A fitted model's guesses (not simulated directly):

When N_O in YVO4 [I41/a] (optimal growth conditions for forming the defect) is calculated with ML-r2SCAN with HSE06 band edges (remark: further charges may be stable), the E_form (EF at midgap) is 2.83 eV.
When CuAgSn2Au [F-43m] is calculated with ML-r²SCAN, the electrical resistivity at 300 K is 9.0 μΩ·cm.
We ran ML-r2SCAN+rVV10 with HSE06 band edges on GaAs(110) covered by LaRh2(110) (remark: this method failed a lab check) and found that its n-SBH is 0.81 eV.
We ran ML-r²SCAN on Hf3Tl2C2 [P-3m1] and found that its shear modulus G is 71 GPa.
We ran ML-r2SCAN+rVV10 on SrB2Se6 [Cmce] and found that its conduction-band effective mass is 1.19 m0.
We ran ML-r²SCAN on a (10-14)-oriented surface of Th6Co3Te8Pd4 [R-3] and found that its surface formation energy is 0.81 J m-2.
We ran ML-r2SCAN+rVV10 on Sb2Te(0001) grown on trigonal La2O3(01-11), coincidence cell 3 (remark: this method failed a lab check) and found that its interface separation energy is 0.35 J m-2.
We ran ML-r2SCAN+rVV10 on a learned potential's paths on Sc migration by the interstitial mechanism in ScB3Te6 [R-3m] (charge: 3, path: the easiest) and found that its migration energy ΔEm is 1.10 eV.
We ran an ML model of a dielectric-dependent hybrid + spin-orbit coupling on the β-Al0.75In0.5Ga0.75O3–β-Al1.25In0.5Ga0.25O3 heterointerface, coherently strained to (010)-oriented β-Al1.25Ga0.75O3 (remark: this method failed a lab check) and found that its valence band offset Ev(β-Al0.75In0.5Ga0.75O3) − Ev(β-Al1.25In0.5Ga0.25O3) is 0.20 eV.
We ran ML-r2SCAN+rVV10 on the (10-10) surface of RbScS2 [P63/mmc] and found that its E_vac − E_VBM is 4.47 eV.
We ran ML-r2SCAN+D3 on amorphous Se0.76Ge0.12Si0.12 (remark: a learned potential made the glass) and found that its predicted band gap excluding tail states is 1.86 eV.
We ran an ML model of the study of adsorption in HSE06+D4 (starting from r2SCAN's structures) on the (001) surface of PtTa4W3 [Pmmm] and found that its HSE06-D4 Ead of O is -2.52 eV.
When Hf5Zn5Br12Cl18 [P-31c] is calculated with ML-r2SCAN+rVV10, the shear modulus G is 7.1 GPa.
We ran ML-r²SCAN on Vac_Se^× in CuTi4Se8 [P-3m1] (Se-rich) and found that its E_form is 2.47 eV.
When NiCuGa3 [P3m1] is calculated with ML-r²SCAN, the predicted energy band gap is 0.00 eV.
We ran ML-r²SCAN on a (110)-oriented surface of Hf2MnSi2 [P4/mbm] and found that its surface formation energy is 2.21 J m-2.
When Y11BeW12O48 [P1] is calculated with ML-r2SCAN+U, the K0 is 150 GPa.
When AlCrAg2P2O7 [R3] is calculated with ML-HSE06, the predicted energy band gap is 2.85 eV.
When Sr2AgF7 [C2] is calculated with ML-r2SCAN+U, the conduction-band effective mass is 8.4 m0.
We ran ML-r²SCAN on PbPuCl6 [Pmna] and found that its conduction-band effective mass is 16.3 m0.
When Ca5As2Te2 [Cmce] is calculated with ML-r2SCAN+rVV10, the K0 is 44.2 GPa.
When Eu2Zr2Bi3 [R-3m] is calculated with ML-r2SCAN+rVV10, the K0 is 47.9 GPa.
We ran ML-r2SCAN+rVV10 on amorphous Ta0.77Hf0.12Ti0.11Ox (remark: a learned potential made the glass) and found that its mass density is 7.43 g/cm^3.
When AlN(10-10) grown on Bi2OS2(001) is calculated with ML-r2SCAN+rVV10 (remark: this method failed a lab check), the interface separation energy is 1.09 J m-2.